Machine-learning estimates for real and hypothetical materials (not calculations)

formula  symmetry  case  method  result
AgBaLiGeS₄  P-42₁m  temperature: 300  ML-r²SCAN+rVV10  lattice contribution to the thermal conductivity at 300 K (directional average, single isotope per element, r2SCAN + BTE) 1.5 W/(m·K)
Ag2Y2ZrS6  P-31m  at 300 K  ML-r2SCAN  phonon thermal conductivity of the isotopically pure crystal 0.9 W/(m·K)
VLaCa₂Te₄  P2/m  temp. 300 K  ML-r²SCAN+rVV10  phonon thermal conductivity of the isotopically pure crystal 5 W/(m·K)
AgZn₄Al₂HS₈  Pmn2₁  temperature: 300  ML-r²SCAN+rVV10  lattice contribution to the thermal conductivity at 300 K (directional average, single isotope per element, r2SCAN + BTE) 3.1 W/(m·K)
Ac2CI2F  Ibam  at 300 K  ML-r²SCAN+rVV10  phonon thermal conductivity of the isotopically pure crystal 1.7 W/(m·K)
Sc₂Ba₃O₅S  P4/mmm  temp. 300 K  ML-r2SCAN  phonon thermal conductivity of the isotopically pure crystal 3 W/(m·K)
Co₂SrO₃  P6₃mc  temperature: 300  ML-r2SCAN  lattice contribution to the thermal conductivity at 300 K (directional average, single isotope per element, r2SCAN + BTE) 4 W/(m·K)
Co₂SeS  P-4m2  temp. 300 K  ML-r2SCAN  phonon thermal conductivity of the isotopically pure crystal 20 W/(m·K)